| crystal | symmetry | method | excess of the least direct gap over the band gap by DD-r2SCANH [eV] |
|---|---|---|---|
| Ba3SrSnB2O10 | No. 109 | ML-DD-r²SCANH with spin-orbit coupling | 0.06 |
| Ba4As6O19 | No. 197 | ML-DD-r²SCANH with spin-orbit coupling | 0.03 |
| Sr4ScTaO8 | No. 65 | ML-DD-r²SCANH with spin-orbit coupling | 0.03 |
| Cs4SF2 | No. 65 | ML-DD-r²SCANH with spin-orbit coupling | 0.10 |
| MgZnSb4O12 | P63mc | ML-DD-r²SCANH with spin-orbit coupling | 0.01 |
| YBi7Au4S18 | No. 1 | ML-DD-r²SCANH with spin-orbit coupling | 0.14 |
| Ag2GaAlS4 | No. 7 | ML-DD-r²SCANH with spin-orbit coupling | 0.01 |
| ScAlPd3O9 | No. 2 | ML-DD-r²SCANH with spin-orbit coupling | 0.04 |
| Zr4O7(O2) | No. 1 | ML-DD-r²SCANH with spin-orbit coupling | 0.09 |
| Sn2B2Pb6O13 | No. 1 | ML-DD-r²SCANH with spin-orbit coupling | 0.16 |
| BGaO3 | No. 185 | ML-DD-r²SCANH | 0.08 |
| Ce3N4 | No. 166 | ML-DD-r²SCANH | 0.09 |
| In3GaS4 | No. 6 | ML-DD-r²SCANH with spin-orbit coupling | 0.34 |
| Na10Hg15Ge10Te16Se24 | Aea2 | ML-DD-r²SCANH with spin-orbit coupling | 0.02 |
| C14H22CoN4O10 | No. 2 | ML-DD-r²SCANH with spin-orbit coupling | 0.03 |
| K2Sb3F9 | No. 12 | ML-DD-r²SCANH with spin-orbit coupling | 0.06 |
| LiYS2 | No. 166 | ML-DD-r²SCANH with spin-orbit coupling | 1.09 |
| RaAg2SiS4 | No. 1 | ML-DD-r²SCANH with spin-orbit coupling | 0.41 |
| Na3BO3 | R-3c | ML-DD-r²SCANH with spin-orbit coupling | 0.01 |
| Ga2Sb3PSe9 | No. 163 | ML-DD-r²SCANH with spin-orbit coupling | 0.09 |
| K2Ti3F9 | No. 2 | ML-DD-r²SCANH with spin-orbit coupling | 0.03 |
| Al7Te10 | No. 155 | ML-DD-r²SCANH with spin-orbit coupling | 0.06 |
| Hf(SeO3)2 | No. 14 | ML-DD-r²SCANH with spin-orbit coupling | 0.05 |
| Ag2CrS4 | No. 15 | ML-DD-r²SCANH with spin-orbit coupling | 0.14 |